At the ML-r2SCAN+rVV10 level, a bilayer of ZrFeTe3 (remark: this method failed a lab check) shows a W_sep of 0.32 J m-2.
According to ML-DFT (r2SCAN), the (151) surface plane of Ti3SiAs (No. 63) has an E_surf of 1.9 J m-2.
At the ML-r2SCAN and HSE06 level, CoRhF6 (P-1) shows a high-frequency dielectric constant of 3.9.
According to an ML model of a learned potential, amorphous As19Te14Se67 has a density of 4.5 g cm⁻³.
At the ML-r2SCAN+rVV10 level, AsHF4 (No. 57) shows a shear modulus G of 8 GPa.
At the ML-DFT (r2SCAN) level, the (101) surface plane of SnHf2O5 (No. 62) (from the bulk band edges) shows an ionization potential of 5.2 eV.
At the ML-hybrid DFT (HSE06) level, C12H8F2N2O2 (No. 2) shows an estimated electronic band gap of 3.8 eV.
At the ML-HSE06+SOC level, the AlSb/AlGaAs (Al fraction 0.4375) heterojunction, coherently strained to (001)-oriented GaAs (remark: this method failed a lab check) shows a band offset CBM(Al0.4375Ga0.5625As) − CBM(AlSb) of 0.4 eV.